compound	symmetry	functional	formation energy from the elements [eV atom⁻¹]
Ca3SnGe2O9	P21/c	ML-hybrid DFT (HSE06)	-2.35
Cr5SiB2	I4/mcm	ML-revTPSS	-0.39
Mo₆TaKS₁₄	P6̄	ML-r2SCAN+rVV10	-1.05
YAgSnSb	P4/nmm	ML-DFT (r2SCAN)	-0.58